# Machine-learning estimates for possibly hypothetical materials

Task: estimate the ML-r2SCAN+rVV10 result for calcium molybdate (001) [I41/a] grown on nickel diantimonide (010) [Pnnm] (remark: this method failed a lab check).
Answer: work of separation 0.34 J/m²

Q: What does ML-DFT (r2SCAN) give for La4W4IO16F3 [#5]?
A: The shear modulus is 35.4 GPa.

Task: estimate the ML-DFT (r2SCAN) result for VS6 [#162].
Answer: shear modulus 12.5 GPa

Task: estimate the ML-DFT (r2SCAN) result for Zr3Sc9Ti14ZnN25 [#5].
Answer: bulk modulus 249 GPa

Task: estimate the ML-r2SCAN+rVV10 with HSE06 band edges result for antimony(0001) on top of magnesium oxide (110) (rock salt structure).
Answer: electron barrier 3.89 eV

Q: What does ML-r2SCAN+rVV10 give for NbCr3Ag2Te6S2 [#119]?
A: The hole mass is 0.57 m_e.

Task: estimate the ML-r2SCAN+rVV10 result for the (-121) facet of Ba(C2HO4)(C2H2O4)·2H2O [#2] (from the bulk band edges).
Answer: ionization potential 6.81 eV

Task: estimate the ML-DFT (r2SCAN) result for a-Ta3W2 (remark: a learned potential made the glass; the modulus is about 15% above a fully relaxed glass's).
Answer: Young's modulus 170 GPa

Task: estimate the ML-r2SCAN+rVV10 result for the (0001) surface of Ba4Fe2Pd3S10 [R3m].
Answer: surface energy 0.55 J/m2

Q: What does ML-r2SCAN+U give for SrCuF4 [Pmma]?
A: The bulk modulus is 66 GPa.

Task: estimate the ML-DFT (r2SCAN) result for Ca2Pd3Ga4Si [#115].
Answer: plasma frequency 4.92 eV

Q: What does ML-DFT (r2SCAN) give for ordered Cs0.5Rb0.5Te0.5Se0.5 [#156] (temperature: 300)?
A: The mean lattice thermal conductivity with one isotope of each element at 300 K by the Boltzmann equation in r2SCAN is 0.52 W/(m K).

Task: estimate the ML-r2SCAN+rVV10 result for strontium(111) on top of alumina(11−20) (corundum structure) (remark: this method failed a lab check).
Answer: work of separation 1.27 J/m²

Q: What does ML-r2SCAN with HSE06 band edges give for the dinickel boride/aluminum antimonide (001) contact (remark: this method failed a lab check)?
A: The electron barrier is 1.00 eV.

Task: estimate the ML-r2SCAN+rVV10 result for Ag3H29C33N4O6 [#4].
Answer: electron effective mass 6.3 m_e

Task: estimate the ML-DFT (r2SCAN) result for a neutral Nb vacancy in CaZr2Nb2W12Os2 [C2/m] (Nb-rich).
Answer: formation energy 3.91 eV

Task: estimate the ML-DFT (r2SCAN) result for the YCo3/6H-SiC(0001) contact.
Answer: interface energy 1.65 J/m²

Task: estimate the ML-DFT (r2SCAN) result for the (001) facet of Zr2TiCo6Rh15 [#123].
Answer: work function 4.47 eV

Task: estimate the ML-DFT (r2SCAN) result for Sc and Bi on each other's sites in ScBi12 [I4/mmm] (charge: 0).
Answer: energy to exchange two nearby atoms 0.63 eV

Task: estimate the ML-DFT (r2SCAN) result for La2Mn9Ni5Ge8 [I222].
Answer: formation energy -0.42 eV/atom

Q: What does ML-r2SCAN+rVV10 give for Ru3AuGa4 [#47]?
A: The shear modulus is 85 GPa.

Q: What does ML-DFT (r2SCAN) give for the (10-13) facet of Cr3AlC2 [#194]?
A: The surface energy is 1.92 J/m2.

Task: estimate the ML-r2SCAN+rVV10 with HSE06 band edges result for a titanium diselenide (0001) [P-3m1] contact on silver bromide (110) [Fm-3m], coincidence cell 2 (remark: this method failed a lab check).
Answer: electron barrier 1.42 eV

Task: estimate the ML-DFT (r2SCAN) result for CoAgAuBi [#216].
Answer: formation energy 0.23 eV/atom